Machine-learning estimates, not calculations

Q: What does ML-r²SCAN+rVV10 give for P63/mmc WSe2(0001) on Fm-3m Rb2S(111)?
A: The W_sep is 0.22 J m-2.

Task: estimate the ML-r²SCAN+rVV10 result for Zn(0001) on KBr(110) (rock salt structure) (remark: this method failed a lab check: a work of adhesion's change between two substrates).
Answer: W_sep 0.33 J m-2

Q: What does ML-r²SCAN+rVV10 give for Pbam PbZrO3(001) on I-4 ZnIn2Se4(001)?
A: The W_sep is 1.18 J m-2.

Q: What does ML-r²SCAN+rVV10 give for Pm-3m NdHg(111) on I4/mcm Hf2Si(001)?
A: The W_sep is 2.69 J m-2.

Task: estimate the ML-r²SCAN+rVV10 result for Im-3m Na(110) on Fm-3m Yb(110).
Answer: W_sep 0.75 J m-2

Task: estimate the ML-r²SCAN+rVV10 result for Ga(010) on HfSi(111) (FeB structure) (remark: this method has passed no lab check, and failed one on pairs that react).
Answer: W_sep 2.26 J m-2

Q: What does ML-r²SCAN+rVV10 give for hexagonal WC(10-11) on top of cubic Sr3SnO(100)?
A: The W_sep is 1.96 J m-2.

Task: estimate the ML-r²SCAN+rVV10 result for tetragonal Ta2Se(001) on top of hexagonal CdS(10-10) (remark: this method failed a lab check: work of separation).
Answer: W_sep 0.39 J m-2

Q: What does ML-r²SCAN+rVV10 give for orthorhombic Ca3GeO(110) on top of hexagonal Al5C3N(0001)?
A: The W_sep is 1.13 J m-2.

Task: estimate the ML-r²SCAN+rVV10 result for TaN(10-10) [P-6m2] on top of orthorhombic Sr3P4(110) (remark: this method failed a lab check: work of separation).
Answer: W_sep 1 J m-2

Task: estimate the ML-r²SCAN+rVV10 result for orthorhombic RuB2(110) on top of monoclinic Ba3As14(010) (remark: this method failed a lab check: work of separation).
Answer: W_sep 1.21 J m-2

Q: What does ML-r²SCAN+rVV10 give for hexagonal NiSb(10-11) on top of hexagonal VB2(10-12)?
A: The W_sep is 3.6 J m-2.

Task: estimate the ML-r²SCAN+rVV10 result for Fe2P-type Pd2Si(0001) on top of tetragonal Sn(101).
Answer: W_sep 2.17 J m-2

Task: estimate the ML-r²SCAN+rVV10 result for Pm-3m ScAl3(100) on Pm-3m YbPd(111).
Answer: W_sep 3.18 J m-2

Task: estimate the ML-r²SCAN+rVV10 result for cubic K2Se(111) on top of cubic HgF2(111).
Answer: W_sep 0.7 J m-2

Task: estimate the ML-r²SCAN+rVV10 result for cubic K2SnCl6(111) on top of hexagonal K3Bi(0001).
Answer: W_sep 0.67 J m-2

Task: estimate the ML-r²SCAN+rVV10 result for cubic CsPbCl3(110) on top of cubic NaCl(110).
Answer: W_sep 0.3 J m-2

Task: estimate the ML-r²SCAN+rVV10 result for B2 TbZn(100) on top of tetragonal Nb3Si(110).
Answer: W_sep 3.52 J m-2

Task: estimate the ML-r²SCAN+rVV10 result for a film of Rh(001) on Li2O(110) (remark: this method failed a lab check: a work of adhesion's change between two substrates).
Answer: W_sep 1.61 J m-2

Task: estimate the ML-r²SCAN+rVV10 result for tetragonal HgCdTe2(112) [zincblende (110)] on top of cubic RuSi(110).
Answer: W_sep 1.54 J m-2

Q: What does ML-r²SCAN+rVV10 give for hexagonal Ru(10-10) on top of tetragonal CoSn2(110)?
A: The W_sep is 3.89 J m-2.

Task: estimate the ML-r²SCAN+rVV10 result for a film of Ce(111) on Mo2C(110) (remark: this method has passed no lab check, and failed one on pairs that react).
Answer: W_sep 3.99 J m-2

Q: What does ML-r²SCAN+rVV10 give for tetragonal SrGa4(103) on top of monoclinic CuAl(001)?
A: The W_sep is 2.08 J m-2.

Task: estimate the ML-r²SCAN+rVV10 result for cubic YSe(100) on top of face-centered cubic Ag(100).
Answer: W_sep 1.26 J m-2

Q: What does ML-r²SCAN+rVV10 give for hexagonal Ho(0001) on top of tetragonal MgF2(110) (remark: this method failed a lab check: work of separation)?
A: The W_sep is 1.04 J m-2.

Q: What does ML-r²SCAN+rVV10 give for Fm-3m InTe(111) on Pm-3n Nb3Ge(100)?
A: The W_sep is 2.41 J m-2.

Q: What does ML-r²SCAN+rVV10 give for C2/m TiO(001) on Pcca BiGaO3(001) (remark: this method failed a lab check: work of separation)?
A: The W_sep is 2.03 J m-2.

Task: estimate the ML-r²SCAN+rVV10 result for tetragonal AlGaAs2(112) [zincblende (110)] on top of hexagonal GaN(11-20).
Answer: W_sep 1.34 J m-2

Q: What does ML-r²SCAN+rVV10 give for orthorhombic TiGe2(111) on top of fcc Cu(100)?
A: The W_sep is 2.69 J m-2.

Task: estimate the ML-r²SCAN+rVV10 result for hexagonal Hf2S(10-12) on top of anti-Ruddlesden-Popper Na4OI2(001) (remark: this method failed a lab check: work of separation).
Answer: W_sep 0.52 J m-2

Q: What does ML-r²SCAN+rVV10 give for trigonal La2O3(0001) on top of trigonal CaMg2Bi2(0001)?
A: The W_sep is 1.2 J m-2.

Task: estimate the ML-r²SCAN+rVV10 result for P63mc MoN(10-10) on P21/c Ca3WO6(001) (remark: this method failed a lab check: work of separation).
Answer: W_sep 2.44 J m-2